an ML model of a dielectric-dependent hybrid+SOC predicts that the junction between β-Al1.25In0.5Ga0.25O3 and β-(In0.25Ga0.75)2O3, coherently strained to (−201)-oriented β-Ga2O3 (remark: this method failed a lab check) has an E_v(β-Al1.25In0.5Ga0.25O3) - E_v(β-In0.5Ga1.5O3) of -0.25 eV.

ML-r²SCAN+rVV10 gives a-Se-Sn-Te (31 at.% Sn and 11 at.% Te, balance Se) (remark: a learned potential made the glass) a formation energy relative to the pure elements of -0.22 eV per atom.

ML-DFT (r2SCAN) predicts that the dilute limit of In doping in titanium (P6/mmm, no. 191) has an enthalpy of solution from the pure element of -0.57 eV.

ML-DFT (r2SCAN) gives Ta alloyed with Al (T = 600 K) a free energy of grain boundary segregation of -0.62 eV.